ML estimates for materials that may not exist (not calculations):

Q: What does ML-r2SCAN give for SrAgScTe3 [No. 11]?
A: The static k value is 18.

Q: What does ML-r2SCAN give for K3IrF7 [P4/mbm]?
A: The static k value is 6.3.

Q: What does ML-r2SCANh give for Ca15Mg4BeO20 [No. 1]?
A: The static k value is 15.

Q: What does ML-r2SCAN give for AlGa3Si3O12 [No. 146]?
A: The static k value is 8.

Task: estimate the ML-r2SCAN and r2SCAN+rVV10 result for Li6AtBr5 [No. 12].
Answer: static k value 13

Task: estimate the ML-r2SCAN and HSE06 result for BaLaMgNbO6 [No. 146].
Answer: static k value 31

Q: What does ML-r2SCAN give for ThAgAsO [No. 40]?
A: The static k value is 34.

Q: What does ML-r2SCAN and r2SCAN+rVV10 give for Gd3BiO4Br4 [No. 38]?
A: The static k value is 16.